# Approximate values from a learned model for materials that may not exist (not calculations)

We ran ML-DFT-r2SCAN on monoclinic Rh4Fe5Ge (C2/m, no. 12) and found that its G is 77 GPa.
We ran ML-DFT-r2SCAN on trigonal strontium metavanadate (P-31m, no. 162) and found that its κL (avg., isotopically pure, 300 K, r2SCAN-BTE) is 3.07 W/mK.
When the SrF2(110)–Cu(111) interface is calculated with ML-r²SCAN+rVV10 with HSE06 band edges, the electron Schottky barrier is 4.25 eV.
When monoclinic NbRuNa2O6 (P21/m, no. 11) is calculated with ML-DFT-r2SCAN, the predicted energy band gap is 0.68 eV.
When Ba6Ti6Ni4Bi2O23 (P-1) is calculated with ML-r²SCAN+U, the bulk elastic modulus is 107 GPa.
When hexagonal Ru9Sc5Si7 (P-6, no. 174) is calculated with ML-DFT-r2SCAN, the G is 89 GPa.
We ran ML-DFT-r2SCAN on a (11-3)-oriented surface of triclinic AgLiAsPS4 (P-1, no. 2) and found that its VBM depth below vacuum is 5.81 eV.
We ran ML-r²SCAN+rVV10 with HSE06 band edges on CdCN2(01-12)/CuInS2(110) and found that its valence band offset Ev(CdCN2) − Ev(CuInS2) is -0.89 eV.